Compound, Space group, Method, Elastic modulus c44 [GPa]
monoclinic Hf2Ir3Zn2, C2/m, ML-r²SCAN, 77.5
tetragonal Sr2Cu4AlSi3, P-4m2, ML-r²SCAN, 63.5
trigonal Sr3CuAl2O9, P-3m1, ML-r2SCAN+U, 90.2
Y5W2Sb, I4/mcm, ML-r²SCAN, 41.3
trigonal SbMgPd2Y2, P-3m1, ML-r²SCAN, 28.9
monoclinic Ba2SbAs7, P2/m, ML-r²SCAN, 20.6
tetragonal GaHfVO6, P42nm, ML-r²SCAN, 100.1
Sc5Ni4Pt, P4/mmm, ML-r²SCAN, 49.0
Mg2Ir2In3Zn, P4mm, ML-r²SCAN, 44.1
tetragonal Ge4SbBi5, P4/mmm, ML-r²SCAN, 11.4
hexagonal Ti2CoAl3, P63/mmc, ML-r²SCAN, 103.0
monoclinic Sr2AuPt, P21/m, ML-r²SCAN, 28.0
tetragonal Y5Nb3Rh11O19, P4/nmm, ML-r²SCAN, 47.6
orthorhombic Y2NiPd, Pmc21, ML-r²SCAN, 29.8
tetragonal Ca5Ag2Si, I4/mcm, ML-r²SCAN, 20.6
tetragonal La2MnAgAs2O2, P-4m2, ML-r²SCAN, 33.1
orthorhombic In2Ni18AsRu15, Immm, ML-r²SCAN, 114.4
orthorhombic Al5Fe2Co7W, Cmmm, ML-r²SCAN, 141.5
monoclinic Ag2Mn2IrS6, C2/m, ML-r²SCAN, 3.5
triclinic Sr2YWO6, P-1, ML-r2SCAN+U, 52.1
orthorhombic Nb14Co2PdRu2Pt3, P2221, ML-r²SCAN, 75.7
orthorhombic ScCa2In, Cmcm, ML-r²SCAN, 24.2
triclinic Hf8Al7SiNiH7, P-1, ML-r²SCAN, 84.5
trigonal ScGa7Fe13Pb2, P-3, ML-r²SCAN, 36.0
Ca3SrCu4, P4/mmm, ML-r²SCAN, 19.4
monoclinic Nd3Zr7, C2/m, ML-r²SCAN, 32.9
orthorhombic Gd5SbS5, Cmc21, ML-r²SCAN, 27.8
tetragonal V2CoPd, P4/mmm, ML-r²SCAN, 108.8
rhombohedral Th3TePd4Se4S12, R-3m, ML-r2SCAN+rVV10, 22.8
Ti6H6CuN8O4, P21/c, ML-r2SCAN+rVV10, 40.4
orthorhombic KDyW2O8, Pbcn, ML-r²SCAN, 29.9
monoclinic Ni2BeP2, C2/m, ML-r²SCAN, 73.5